Learned estimates of DFT results for known or invented materials (not first-principles results).

With ML-r2SCAN, we obtain for monoclinic BaSc2Si3O10 [P2_1/m] an electronic permittivity of 3.24.
Calculations on monoclinic H10C4N10O7 [P2_1/c] with ML-r2SCAN yield an electronic permittivity by r2SCAN of 2.83.